At the ML-r2SCAN+rVV10 level, Cd2Zn5Br12 in P1 shows a K0 of 15 GPa. At the ML-DFT (r2SCAN) level, Sr4NiAu3 in No. 6 shows a K0 of 40 GPa.